Estimates, from a fitted model

Columns: ML-estimated band-gap energy [eV]; ML-estimated bulk modulus [GPa]; ML-estimated melting point [K]; ML-estimated hardness [GPa]; ML-estimated mean atomic volume [Å³]
CsInSe₃ = 2.04 17 890 1.10 33.5
Cu0.9Fe0.1O = 1.59 150 1300 5.2 10.76
AlSb0.02As0.98 = 2.09 74 1900 5.8 22.8
La3Eu2Cl15 = 3.80 38 990 1.34 25.6
Cu₃AgHg₃P₄S₁₂ = 2.02 45 880 1.99 20.7
LuP₀.₉₆As₀.₀₄O₄ = 8.23 170 2000 8.2 11.55
Ag3SbSe3 = 1.61 26 740 1.07 24.0
CaGdCoS₄ = 1.53 68 1500 2.95 21.4
RbY(WS₃)₂ = 1.24 34 1500 3.23 24.3
La₂SbH₆C₅O₁₁ = 4.10 37 790 2.52 11.79
Li₁.₅H₀.₅MoO₄ = 4.35 38 920 3.07 13.06
Rb2B4SiO9 = 6.90 52 1200 6.9 12.85
Cs₂SnTi₃S₈ = 1.08 30 1200 1.91 25.7
Cd₀.₂₅Hg₀.₇₅Te = 0.13 42 950 0.415 33.7
GeS₁.₆₉Se₀.₃₁ = 2.96 18 940 1.90 25.2
La₂CaSnO₆ = 4.41 130 2300 6.7 14.29
Mg₀.₈Zn₀.₂O = 6.04 160 2500 8.9 9.43
LiMn₂GaO₄ = 3.48 130 1700 5.5 10.94
ScSbO₃ = 3.60 59 1400 5.4 15.20
SrNdCuSe₃ = 1.99 51 1500 2.25 25.1
DyI2.5H4Cl0.5O11 = 4.29 31 660 1.76 13.28
K₃H₅.₉F₀.₁C₂VO₈ = 2.93 27 720 2.08 12.21
CdHgSnS₄ = 2.11 41 1000 1.79 24.4
Na0.4Ag0.6F = 3.85 56 780 0.81 14.06
Cu₂Sn₀.₆Si₀.₄Se₃ = 0.92 65 1000 2.51 22.3
Sr3Li6Al5N9 = 3.67 110 1600 9.5 11.58
MnBe₃Te₃SeS = 1.17 57 1300 3.07 21.5
KCr(MoO₄)₂ (#2) = 2.26 34 1300 4.61 15.68
NaIn₃Te₅ = 1.39 20 900 1.35 34.6
Ge₀.₁₆Pb₀.₈₄S = 1.28 35 1000 0.99 26.2
SnH2Pb2Br2O3 = 3.04 30 750 1.26 18.75
Li₂ZnMnO₄ = 2.11 120 1400 6.0 9.09